# A fitted model's guesses for materials that may not exist

Formula; Space group; Case; Theory; Remark; Result
crystalline HfLu on amorphous HfO2; -; -; ML-DFT-r2SCAN; "a learned potential made the glass; this method failed a lab check"; Φ_m,eff 3.41 eV
Cu8GeS6; Pna21; (010) surface; ML-r²SCAN+rVV10; -; ionization energy 5.28 eV
LiNbO3; P4mm, tetragonal; -; ML-DFT-r2SCAN; -; total (electronic + ionic) dielectric constant 26.0
Rb4Ru2SBr10; I4/mmm; -; ML-r²SCAN+rVV10; -; predicted band-gap energy 0.47 eV
CaLaMnNbO6; R3c, rhombohedral; -; ML-HSE06, on the structure from r²SCAN; -; high-frequency dielectric constant 4.51
Y2Si2O7 (110)–Au (111) interface; -; -; ML-r²SCAN+rVV10; this method failed a lab check; ideal work of separation (W_sep) 0.71 J m⁻²
Sc; R-3m; dilute P solute; ML-r²SCAN+rVV10; -; solution enthalpy referenced to the pure solute element -2.43 eV
ZrIr3 contact on AlGaN2 (10-10); -; -; ML-DFT-r2SCAN; -; interface energy 1.69 J m⁻²
Ag3In contact on Si (001), with Al segregation; -; -; ML-r²SCAN with HSE06 band edges; this method failed a lab check; n-type SBH 0.64 eV
CaHgO2; C2/m, monoclinic; -; ML-r²SCAN+rVV10; -; hole effective mass 1.73 m_e
BaCaGa7O20V3; Pnn2, orthorhombic; -; ML-DFT-r2SCAN; -; total (electronic + ionic) dielectric constant 11.3
CdSe3Zn2; Cc, monoclinic; Pt_{Cd}; an ML model of the study of a defect (r²SCAN+rVV10, against HSE06's band edges, with one trapped carrier's self-interaction removed); further charges may be stable; defect formation energy at mid-gap under the most favorable growth conditions 1.94 eV
AlGaLi6Mg6P8; I-4m2, tetragonal; -; ML-r²SCANh; -; high-frequency dielectric constant 6.56
CaH11K6Mg3Sb; P4/mmm, tetragonal; -; ML-r²SCAN+rVV10; -; m_e* 0.56 m_e
Ca2CuP3Zn2; P63/mmc, hexagonal; (20-21) facet; ML-DFT-r2SCAN; -; surface energy σ 0.85 J m⁻²
Ta2O5 (110)–CuZn (110) interface; -; -; ML-r²SCAN+rVV10; this method failed a lab check; ideal work of separation (W_sep) 0.89 J m⁻²
Hf7Ni2; Pbam, orthorhombic; Hf vacancy hopping, path: the easiest; ML-r²SCAN on a learned potential's paths; -; migration barrier E_m 0.76 eV
Cl6K2Sn; Fm-3m, cubic; (110) facet; ML-r²SCAN+rVV10; -; surface energy σ 0.18 J m⁻²
Ba2CeCu4O8; Cmmm, orthorhombic; Ce vacancy hopping, path: the easiest; ML-r²SCAN+rVV10 on a learned potential's paths; -; migration barrier E_m 3.10 eV
HILi2O; Pnma, orthorhombic; Co_{Li}; ML-DFT-HSE06; further charges may be stable; (−/0) level relative to the valence band maximum 5.21 eV
Co7IrRu24; Pm-3m; -; ML-DFT-r2SCAN; -; bulk elastic modulus 288 GPa
AlLa2Pd4Zn3; P-4m2, tetragonal; -; ML-DFT-r2SCAN; -; unscreened plasma frequency 4.24 eV
a-Ge25Si17Sb12Se46; -; -; ML-r²SCAN+D3; a learned potential made the glass; predicted bandgap without tail states 1.49 eV
amorphous 73.3SiO2·11.6Nb2O5·10.5ZrO2·4.7Lu2O3; -; -; ML-DFT-r2SCAN; a learned potential made the glass; static relative permittivity 7.26